Estimates from a network trained on simulations for possibly hypothetical materials (not calculations).

Within ML-r2SCAN, orthorhombic ScGa [Cmmm] is found to have an unscreened plasma frequency of 3.68 eV. Within ML-HSE06, the rhombohedral Na2GeTeO6(10-14) surface [R3] (from the bulk band edges) is found to have an IP of 8.23 eV. the tetragonal LaCoNiAs2(116) surface [I-4m2] was studied in ML-r²SCAN+rVV10, where its work function equals 3.77 eV. Within ML-r²SCAN+rVV10, K(110) in contact with MoN(0001) (remark: this method failed a lab check) is found to have an interfacial work of separation of 1.45 J m⁻². A neutral missing Mo atom in orthorhombic MoP2 [Cmc21] (Mo-rich) was studied in ML-r2SCAN, where its formation enthalpy equals 3.90 eV. Hf3Cr on amorphous ZrO2 was studied in ML-r2SCAN (remark: a learned potential made the glass; this method failed a lab check), where its WF_eff equals 3.69 eV. Within ML-r2SCAN, KSmP2S6 [P21] is found to have a static dielectric constant of 8.3. a stack of two InTe2 monolayers was studied in ML-r²SCAN+rVV10 (remark: this method failed a lab check), where its work of adhesion equals 0.337 J m⁻². Within ML-r2SCAN, orthorhombic Sc(SeO3)Br [Pnma] is found to have an average lattice thermal conductivity κL at 300 K without isotope scattering (Boltzmann transport equation, r2SCAN) of 2.24 W/(m K). PtCoO2 on a F-terminated diamond(001) substrate was studied in ML-r2SCAN, where its interface energy per unit area equals -4.50 J m⁻². Tm replacing Pd in monoclinic Be2PdBr6 [P21/c] was studied in ML-r²SCAN+rVV10 with HSE06 band edges (remark: further charges may be stable; 4f levels left out), where its transition level ε(1+/0) measured from the VBM equals 1.71 eV. Within ML-RPBE, the monoclinic TiRh14Ge(001) surface [C2/m] is found to have a CO adsorption energy (RPBE) of -1.46 eV. the Fd-3m MgRh2O4(110)/Fm-3m LuS(100) interface was studied in ML-r²SCAN+rVV10 (remark: this method failed a lab check), where its interfacial work of separation equals 4.29 J m⁻². Within an ML model of a learned potential, amorphous Mg48Se42Sr7Ti3 oxide is found to have a mass density of 3.59 g cm⁻³. monoclinic Y3Ru2Ge4 [C2/m] was studied in ML-r2SCAN, where its enthalpy of formation equals -0.80 eV/atom. Within ML-r²SCAN+rVV10, amorphous Ge47As5Se48 (remark: a learned potential made the glass) is found to have a formation energy E_f of -0.10 eV/atom. Within ML-r²SCAN with HSE06 band edges, PdGe on GaP(110) (remark: this method failed a lab check) is found to have a ΦBn of 1.37 eV. Within ML-r2SCAN, orthorhombic AgFeWO5 [Imm2] is found to have a predicted Eg of 1.32 eV. Within ML-r²SCAN+rVV10 with HSE06 band edges, Pb(111) in contact with CdF2(110) is found to have a ΦBn of 0.54 eV. A neutral missing Mg atom in monoclinic Sr4Mg3Zn2 [C2/m] (Mg-rich) was studied in ML-r2SCAN, where its formation enthalpy equals 0.61 eV. Within an ML model of a dielectric-dependent hybrid + SOC, BaZrO3/La0.5Bi0.5Lu0.5Y0.5O3 on BaZrO3(001) (remark: this method failed a lab check) is found to have a CBM of the second layer relative to the first layer of -0.07 eV. hexagonal Ti4Ga2SnO11 [P63] was studied in ML-HSE06, where its ε∞ equals 4.82. Within ML-r²SCAN+rVV10, orthorhombic Al2TlBiTe3As4 [I212121] is found to have a predicted Eg of 0.73 eV. Within ML-r²SCAN with HSE06 band edges, Rh2P on Ga2AsP(001) (remark: this method failed a lab check) is found to have a ΦBn of 1.05 eV.